Surrogate-model predictions

Task: estimate the ML-predicted r2SCAN+rVV10 result for SnSe(100) (Pnma) on top of triclinic In₄Sn₃O₁₂(001).
Answer: work per unit area to separate the interface into two free surfaces 0.94 J/m2

Q: What does ML-predicted r2SCAN+rVV10 give for rutile IrO₂(101) on top of rhombohedral Ni₃S₂(101̄1)?
A: The work per unit area to separate the interface into two free surfaces is 1.36 J/m2.

Q: What does ML-predicted r2SCAN+rVV10 give for Pm-3m TmIn3(111) on I4/mcm Ni2B(110)?
A: The work per unit area to separate the interface into two free surfaces is 3.31 J/m2.

Task: estimate the ML-predicted r2SCAN+rVV10 result for P63/mmc Re(0001) on I4/mcm W5Si3(110).
Answer: work per unit area to separate the interface into two free surfaces 5.48 J/m2

Q: What does ML-predicted r2SCAN+rVV10 give for fcc Au(110) on top of orthorhombic Co₂Si(100)?
A: The work per unit area to separate the interface into two free surfaces is 2.99 J/m2.

Q: What does ML-predicted r2SCAN+rVV10 give for cubic ZrRh₃(100) on top of hexagonal InGaO₃(0001) (remark: this method failed a lab check: work of separation)?
A: The work per unit area to separate the interface into two free surfaces is 2.36 J/m2.

Task: estimate the ML-predicted r2SCAN+rVV10 result for P6322 Ni3N(10-11) on Fm-3m Pb(110).
Answer: work per unit area to separate the interface into two free surfaces 2.65 J/m2

Task: estimate the ML-predicted r2SCAN+rVV10 result for NaCl-type ThGe(100) on top of bcc Na(100).
Answer: work per unit area to separate the interface into two free surfaces 0.81 J/m2

Q: What does ML-predicted r2SCAN+rVV10 give for α-Pt₂Si(100) on top of rhombohedral Ti₅Al₂C₃(0001)?
A: The work per unit area to separate the interface into two free surfaces is 4.5 J/m2.

Task: estimate the ML-predicted r2SCAN+rVV10 result for orthorhombic TlAgTe(100) on top of rhombohedral Sr₃P₂O₈(0001).
Answer: work per unit area to separate the interface into two free surfaces 0.41 J/m2

Q: What does ML-predicted r2SCAN+rVV10 give for orthorhombic LaScO₃(100) on top of rhombohedral RbHoO₂(101̄1)?
A: The work per unit area to separate the interface into two free surfaces is 1.12 J/m2.

Q: What does ML-predicted r2SCAN+rVV10 give for C15 HfMo₂(111) on top of cubic LaZn(111)?
A: The work per unit area to separate the interface into two free surfaces is 3.82 J/m2.

Q: What does ML-predicted r2SCAN+rVV10 give for P6/mmm LaZn5(0001) on P63/mmc Ta2AlC(0001)?
A: The work per unit area to separate the interface into two free surfaces is 4.36 J/m2.

Q: What does ML-predicted r2SCAN+rVV10 give for hexagonal PrBr₃(112̄0) on top of tetragonal Cs₂HgO₂(001)?
A: The work per unit area to separate the interface into two free surfaces is 0.16 J/m2.

Task: estimate the ML-predicted r2SCAN+rVV10 result for monoclinic MoO₂(010) on top of orthorhombic CaAg(010).
Answer: work per unit area to separate the interface into two free surfaces 2.07 J/m2

Q: What does ML-predicted r2SCAN+rVV10 give for trigonal Ta₂C(0001) on top of hexagonal VP(101̄0)?
A: The work per unit area to separate the interface into two free surfaces is 3.99 J/m2.

Task: estimate the ML-predicted r2SCAN+rVV10 result for P-62m TaN(10-10) on P63/mmc MgMoN2(0001) (remark: this method failed a lab check: work of separation).
Answer: work per unit area to separate the interface into two free surfaces 3.99 J/m2

Q: What does ML-predicted r2SCAN+rVV10 give for cubic CoAl(100) on top of cubic FeCo(110)?
A: The work per unit area to separate the interface into two free surfaces is 4.64 J/m2.

Task: estimate the ML-predicted r2SCAN+rVV10 result for TiAl(101) on SiO2(110) (rutile structure) (remark: this method failed a lab check: a work of adhesion's change between two substrates).
Answer: reversible work per unit area to separate the interface into two free surfaces 1.39 J/m2

Task: estimate the ML-predicted r2SCAN+rVV10 result for monoclinic TiO(201) on top of hexagonal PtSb(101̄0).
Answer: work per unit area to separate the interface into two free surfaces 2.08 J/m2

Q: What does ML-predicted r2SCAN+rVV10 give for orthorhombic TiSi(001) on top of pyrite-type PdSb₂(110)?
A: The work per unit area to separate the interface into two free surfaces is 1.99 J/m2.

Q: What does ML-predicted r2SCAN+rVV10 give for orthorhombic K₂PtS₂(001) on top of hexagonal CdSe(112̄0)?
A: The work per unit area to separate the interface into two free surfaces is 0.27 J/m2.

Task: estimate the ML-predicted r2SCAN+rVV10 result for cubic Li₃Sb(111) on top of corundum-type Mg₄Nb₂O₉(0001).
Answer: work per unit area to separate the interface into two free surfaces 1.25 J/m2

Task: estimate the ML-predicted r2SCAN+rVV10 result for I4/mcm Zr2Ni(110) on P21/c Co2Al9(001).
Answer: work per unit area to separate the interface into two free surfaces 3.59 J/m2